Compound, Theory, Remark, Result
junction between GaAs and In0.0625Al0.875Ga0.0625As (substrate: Al0.625Ga0.375Sb(001)), ML-HSE06 + spin-orbit coupling, this method failed a lab check, valence band offset of GaAs with respect to In0.0625Al0.875Ga0.0625As 0.47 eV
junction between In0.9375Al0.0625As0.1875P0.8125 and GaP0.125Sb0.875 (substrate: InP(001)), ML-HSE06 + spin-orbit coupling, this method failed a lab check, valence band offset of In0.9375Al0.0625As0.1875P0.8125 with respect to GaP0.125Sb0.875 -1.04 eV
junction between In0.1875Al0.8125Sb and ZnS0.1875Te0.8125 (substrate: InAs(001)), ML-HSE06 + spin-orbit coupling, this method failed a lab check, valence band offset of In0.1875Al0.8125Sb with respect to ZnS0.1875Te0.8125 0.57 eV
junction between In0.3125Al0.6875As and Al0.25Ga0.75Sb (substrate: InAs(001)), ML-HSE06 + spin-orbit coupling, this method failed a lab check, valence band offset of In0.3125Al0.6875As with respect to Al0.25Ga0.75Sb -0.66 eV
junction between In0.75Ga0.25As0.1875P0.8125 and In0.25Ga0.75As0.5P0.5 (substrate: GaP0.9375Sb0.0625(001)), ML-HSE06 + spin-orbit coupling, this method failed a lab check, valence band offset of In0.75Ga0.25As0.1875P0.8125 with respect to In0.25Ga0.75As0.5P0.5 -0.04 eV
junction between In0.3125Al0.6875P and GaAs0.9375Sb0.0625 (substrate: InP(001)), ML-HSE06 + spin-orbit coupling, this method failed a lab check, valence band offset of In0.3125Al0.6875P with respect to GaAs0.9375Sb0.0625 -0.77 eV
junction between Al0.625Ga0.375As and InP (substrate: InP(001)), ML-HSE06 + spin-orbit coupling, this method failed a lab check, valence band offset of Al0.625Ga0.375As with respect to InP 0.28 eV
junction between In0.1875Al0.625Ga0.1875As0.375P0.625 and Si0.25Ge0.6875Sn0.0625 (substrate: GaAs(001)), ML-HSE06 + spin-orbit coupling, this method failed a lab check, valence band offset of In0.1875Al0.625Ga0.1875As0.375P0.625 with respect to Si0.25Ge0.6875Sn0.0625 -1.09 eV